ML-r2SCAN and PBEsol+U predicts that MnY6Ge2S14 (P1, no. 1) has a maximum longitudinal piezoelectric stress coefficient of 1.83 C/m².
ML-r2SCAN meta-GGA gives InLi2Mg3 (Immm, no. 71) a λ × ρ0 of 15.9 ×10⁻¹⁶ Ω m².
ML-DD-r2SCANH with spin-orbit coupling predicts that Zn6NbTa2N9 (C2, no. 5) has a DD-r2SCANH minimum direct gap minus fundamental gap of 0.236 eV.
ML-r2SCAN meta-GGA gives Zn2Ni4TiY (C2/m, no. 12) a B/G of 2.89.